Output of a DFT surrogate for known or invented materials

Compound  Space group  Case  Method  Result
ordered Hf1.5Zr0.5Ge  Pm  (102) surface  an ML model of the study of adsorption in HSE06+D4 (starting from r²SCAN's structures)  adsorption energy of H by HSE06+D4 -1.51 eV
GaCo4Ge3  R3  (11-20) surface  ML-r2SCAN  adsorption energy of H by r2SCAN -0.40 eV